Estimates for ideal, clean interfaces

At the ML-predicted r2SCAN+rVV10 level, aluminum(100) [Fm-3m] deposited on dirhodium phosphide (111) [Fm-3m] shows a work of separation per unit area of 3.11 J m-2.
According to ML-predicted r2SCAN+rVV10, iron rhodium (100) [Pm-3m] deposited on titanium aluminide (110) [P4/mmm] has a work of separation per unit area of 3.74 J m-2.
At the ML-predicted r2SCAN+rVV10 level, LaPb3(100) [Pm-3m] deposited on Nb5B6(010) [Cmmm] shows a work of separation per unit area of 2.54 J m-2.
According to ML-predicted r2SCAN+rVV10, Pm-3n V3Sb(111) on I4/mmm MoSi2(110) has a work of separation per unit area of 4.01 J m-2.
According to ML-predicted r2SCAN+rVV10, LaRu2(110) [Fd-3m] deposited on ruthenium dioxide (101) [P42/mnm] has a work of separation per unit area of 3.36 J m-2.
According to ML-predicted r2SCAN+rVV10, NdGa2(0001) [P6/mmm] deposited on niobium(110) [Im-3m] has a work of separation per unit area of 3.29 J m-2.
At the ML-predicted r2SCAN+rVV10 level, ceria(111) [Fm-3m] deposited on Sr3P4(010) [Fdd2] shows a work of separation per unit area of 0.84 J m-2.
According to ML-predicted r2SCAN+rVV10, cadmium silicon arsenide (110) [I-42d] deposited on calcium oxide (100) [Fm-3m] has a work of separation per unit area of 0.41 J m-2.
At the ML-predicted r2SCAN+rVV10 level, scandium trialuminide (100) [Pm-3m] deposited on beryllium telluride (110) [F-43m] (remark: this method failed a lab check: work of separation) shows a work of separation per unit area of 0.81 J m-2.
According to ML-predicted r2SCAN+rVV10, Sr4As2O(001) [I4/mmm] deposited on SrIn2P2(0001) [P63/mmc] has a work of separation per unit area of 1.14 J m-2.
At the ML-predicted r2SCAN+rVV10 level, Imma BaAg2(011) on Pnma SrCO3(001) (remark: this method failed a lab check: work of separation) shows a work of separation per unit area of 1.01 J m-2.
At the ML-predicted r2SCAN+rVV10 level, Pnma Co2Si(100) on Pm-3m LuPd(110) shows a work of separation per unit area of 3.8 J m-2.
According to ML-predicted r2SCAN+rVV10, I-4 Ni3P(110) on Cmcm V2B3(111) has a work of separation per unit area of 3.64 J m-2.
According to ML-predicted r2SCAN+rVV10, Pm-3m Cu3Au(110) on Pm-3m LaPd3(110) has a work of separation per unit area of 2.96 J m-2.
According to ML-predicted r2SCAN+rVV10, tin(101) [I41/amd] deposited on RbHoO2(0001) [R-3m] (remark: this method failed a lab check: work of separation) has a work of separation per unit area of 0.45 J m-2.
According to ML-predicted r2SCAN+rVV10, P4mm PbTiO3(100) on Pnma BaCu2S2(100) has a work of separation per unit area of 1.31 J m-2.
At the ML-predicted r2SCAN+rVV10 level, I4/mcm Ta2B(101) on Im-3m Fe(110) shows a work of separation per unit area of 4.57 J m-2.
At the ML-predicted r2SCAN+rVV10 level, cobalt(10-10) [P63/mmc] deposited on RuAl2(101) [Fddd] (remark: this method failed a lab check: work of separation) shows a work of separation per unit area of 4.09 J m-2.
At the ML-predicted r2SCAN+rVV10 level, Ba2Bi2O5(100) [P21/c] deposited on barium hexafluorotitanate (11-20) [R-3m] shows a work of separation per unit area of 0.29 J m-2.
At the ML-predicted r2SCAN+rVV10 level, P6/mmm VB2(10-12) on F-43m CdS(100) (remark: this method failed a lab check: work of separation) shows a work of separation per unit area of 2.61 J m-2.
According to ML-predicted r2SCAN+rVV10, Zr9S2(001) [I41/amd] deposited on indium oxyfluoride (011) [Fddd] (remark: this method failed a lab check: work of separation) has a work of separation per unit area of 3.81 J m-2.
At the ML-predicted r2SCAN+rVV10 level, Fd-3m Bi2Ir2O7(100) on Pnnm CuSe2(010) shows a work of separation per unit area of 0.69 J m-2.
At the ML-predicted r2SCAN+rVV10 level, lithium(100) [Im-3m] deposited on molybdenum monoboride (001) [I41/amd] shows a work of separation per unit area of 2.31 J m-2.
At the ML-predicted r2SCAN+rVV10 level, Co(0001) on Ta-ended TaN(0001) (tungsten carbide structure) (remark: this method has passed no lab check, and failed one on pairs that react) shows an interface separation energy of 5.85 J m-2.